Properties predicted by machine learning (not first-principles results).

Crystal; Space group; Case; Method; Remark; Result
Mn3Ta/amorphous hafnium oxide; -; -; ML-r2SCAN meta-GGA; a learned potential made the glass; unrelaxed work of separation 3.14 J m⁻²
InSb2S; P-3m1; -; ML-r2SCAN+rVV10; -; modulus of rigidity 15.5 GPa
amorphous Fe–Mo–Mg–Si (40 at.% Fe, 32 at.% Mo, 21 at.% Mg and 7 at.% Si); -; -; ML-r2SCAN meta-GGA; a learned potential made the glass; gravimetric density 6.66 g/cm3
amorphous titanium zirconium silicon oxide (Zr/(Ti+Zr+Si) = 0.34, Si/(Ti+Zr+Si) = 0.12); -; -; ML-r2SCAN meta-GGA; a learned potential made the glass; static relative permittivity 22.4
potassium chlorate(VII); P-421m, tetragonal; -; ML-HSE06 hybrid DFT; -; heat of formation -0.61 eV per atom
ErSb on α-Ga2O3(0001); -; -; ML-r2SCAN with HSE06 band edges; "this method failed a lab check; 4f levels left out"; n-type Schottky barrier 0.36 eV
NaTa0.75Sb0.25O3/strontium germanate (substrate: SrHfO3(001)); -; -; an ML model of a dielectric-dependent hybrid + spin-orbit coupling; this method failed a lab check; conduction band lineup (SrGeO3 measured from NaTa0.75Sb0.25O3) -1.69 eV
FeBa2H6; Fm-3m, cubic; -; ML-r2SCAN meta-GGA; -; modulus of rigidity 24.3 GPa
BaSnO3/Sr0.5Ca0.5Zr0.5Hf0.5O3 on NaNbO3(001); -; -; an ML model of a dielectric-dependent hybrid + spin-orbit coupling; this method failed a lab check; valence band lineup (BaSnO3 measured from Sr0.5Ca0.5Zr0.5Hf0.5O3) -0.28 eV
cubic Laves phase NdMg2(100)/tetragonal Y2BiO2(001) stack; -; -; ML-r2SCAN+rVV10; this method failed a lab check; separation work 2.27 J m⁻²
FeCuTiGe; F-43m, cubic; -; ML-r2SCAN meta-GGA; -; intraband plasma frequency 3.13 eV
MgIrSi; Pnma; -; ML-r2SCAN meta-GGA; -; predicted E_gap 0.00 eV
VRb3OSe3; P21, monoclinic; -; ML-HSE06 hybrid DFT; -; predicted E_gap 2.57 eV
Ca2Ba3Cs3F13; I4/mmm, tetragonal; -; ML-r2SCAN meta-GGA; -; K0 47.1 GPa
zirconium(10-10) contact to single-layer germanium monosulfide; -; -; ML-r2SCAN+rVV10; -; unrelaxed work of separation W_sep 5.66 J m⁻²
In2PdBa3; C2/c, monoclinic; -; ML-r2SCAN meta-GGA; -; intraband plasma frequency 1.85 eV
CaRh2O4; P4122; -; ML-r2SCAN+rVV10; -; heat of formation -1.60 eV per atom
Pt2Si on AlSb(001); -; -; ML-r2SCAN meta-GGA; -; specific interfacial energy 0.10 J m⁻²
ScY2NdSe6; R3, rhombohedral; T = 300 K; ML-r2SCAN+rVV10; -; isotopically pure lattice thermal conductivity 2.00 W/mK
strontium metavanadate; C2/m, monoclinic; point defect Ba_Sr, growth conditions most conducive to defect formation; ML-r2SCAN with HSE06 band edges; further charges may be stable; defect formation energy E^f for a mid-gap Fermi level 0.65 eV
Mn3Hf4Y3S14; Cc, monoclinic; -; ML-HSE06 hybrid DFT; -; predicted E_gap 0.59 eV
SrY2O4; Pnma; -; ML-r2SCAN meta-GGA; -; modulus of rigidity 67 GPa
BaSn(PO4)2; C2/m; -; ML-r2SCAN meta-GGA; -; ε_elec from r2SCAN 2.77
Au4Pd4Ga2ScHf; Cm, monoclinic; -; ML-r2SCAN meta-GGA; -; intraband plasma frequency 4.07 eV